Properties predicted by machine learning for known or invented materials

| formula | method | result |
|---|---|---|
| In<sub>x</sub>Ga<sub>1−x</sub>As (x = 0.5625)/GaP<sub>1−x</sub>Sb<sub>x</sub> (x = 0.875) interface, coherently strained to (001)-oriented GaSb | ML-HSE06 + spin-orbit coupling | estimated band gap of In<sub>0.5625</sub>Ga<sub>0.4375</sub>As 0.253 eV |
| Ge<sub>1−x</sub>Sn<sub>x</sub> (x = 0.125)/In<sub>0.75</sub>Ga<sub>0.25</sub>As<sub>0.125</sub>P<sub>0.875</sub> interface, coherently strained to (001)-oriented Ge | ML-HSE06 + spin-orbit coupling | estimated band gap of Ge<sub>0.875</sub>Sn<sub>0.125</sub> 0.344 eV |
| In<sub>x</sub>Ga<sub>1−x</sub>As (x = 0.125)/In<sub>0.3125</sub>Al<sub>0.6875</sub>As<sub>0.875</sub>P<sub>0.125</sub> interface, coherently strained to (001)-oriented InP | ML-HSE06 + spin-orbit coupling | estimated band gap of In<sub>0.125</sub>Ga<sub>0.875</sub>As 0.61 eV |
| In<sub>x</sub>Ga<sub>1−x</sub>As (x = 0.0625)/Al<sub>0.625</sub>Ga<sub>0.375</sub>As<sub>0.875</sub>Sb<sub>0.125</sub> interface, coherently strained to (001)-oriented Si | ML-HSE06 + spin-orbit coupling | estimated band gap of In<sub>0.0625</sub>Ga<sub>0.9375</sub>As 1.05 eV |
| GaAs<sub>1−x</sub>Sb<sub>x</sub> (x = 0.9375)/In<sub>0.1875</sub>Al<sub>0.8125</sub>As<sub>0.875</sub>Sb<sub>0.125</sub> interface, coherently strained to (110)-oriented InP | ML-HSE06 + spin-orbit coupling | estimated band gap of GaAs<sub>0.0625</sub>Sb<sub>0.9375</sub> 0.526 eV |
| GaP0.0625Sb0.9375/In0.5625Al0.4375As0.5Sb0.5 on GaSb(001) | ML-HSE06 + spin-orbit coupling | estimated band gap of GaP<sub>0.0625</sub>Sb<sub>0.9375</sub> 0.534 eV |
| In0.6875Al0.3125As0.75P0.25/InAs0.1875P0.8125 on InP(001) | ML-HSE06 + spin-orbit coupling | estimated band gap of In<sub>0.6875</sub>Al<sub>0.3125</sub>As<sub>0.75</sub>P<sub>0.25</sub> 1.24 eV |
| Al<sub>x</sub>Ga<sub>1−x</sub>As (x = 0.3125)/In<sub>x</sub>Al<sub>1−x</sub>As (x = 0.25) interface, coherently strained to (001)-oriented In<sub>0.625</sub>Al<sub>0.375</sub>As | ML-HSE06 + spin-orbit coupling | estimated band gap of Al<sub>0.3125</sub>Ga<sub>0.6875</sub>As 0.90 eV |
| Si/InAs<sub>1−x</sub>Sb<sub>x</sub> (x = 0.5625) interface, coherently strained to (001)-oriented GaAs | ML-HSE06 + spin-orbit coupling | estimated band gap of Si 0.83 eV |
| In<sub>0.4375</sub>Al<sub>0.375</sub>Ga<sub>0.1875</sub>As/InAs<sub>1−x</sub>P<sub>x</sub> (x = 0.0625) interface, coherently strained to (001)-oriented InP | ML-HSE06 + spin-orbit coupling | estimated band gap of In<sub>0.4375</sub>Al<sub>0.375</sub>Ga<sub>0.1875</sub>As 1.19 eV |
| Mg<sub>x</sub>Zn<sub>1−x</sub>O (x = 0.25)/ZnO interface, coherently strained to (10−10)-oriented Al<sub>0.1875</sub>Ga<sub>0.8125</sub>N | ML-HSE06 + spin-orbit coupling | estimated band gap of Mg<sub>0.25</sub>Zn<sub>0.75</sub>O 3.01 eV |
| In0.25Ga0.75As/In0.375Ga0.625As0.9375P0.0625 on InP(001) | ML-HSE06 + spin-orbit coupling | estimated band gap of In<sub>0.25</sub>Ga<sub>0.75</sub>As 0.61 eV |
| Ge0.875Sn0.125/Si0.875Ge0.0625Sn0.0625 on Si(001) | ML-HSE06 + spin-orbit coupling | estimated band gap of Ge<sub>0.875</sub>Sn<sub>0.125</sub> 0.197 eV |
| CdS<sub>1−x</sub>Se<sub>x</sub> (x = 0.4375)/ZnTe interface, coherently strained to (001)-oriented ZnTe | ML-HSE06 + spin-orbit coupling | estimated band gap of CdS<sub>0.5625</sub>Se<sub>0.4375</sub> 1.65 eV |
| Hg<sub>x</sub>Mg<sub>1−x</sub>Se (x = 0.0625)/MgSe interface, coherently strained to (001)-oriented In<sub>0.3125</sub>Al<sub>0.6875</sub>P | ML-HSE06 + spin-orbit coupling | estimated band gap of Hg<sub>0.0625</sub>Mg<sub>0.9375</sub>Se 2.85 eV |
| GaAs<sub>1−x</sub>Sb<sub>x</sub> (x = 0.125)/Ge interface, coherently strained to (110)-oriented Ge | ML-HSE06 + spin-orbit coupling | estimated band gap of GaAs<sub>0.875</sub>Sb<sub>0.125</sub> 1.06 eV |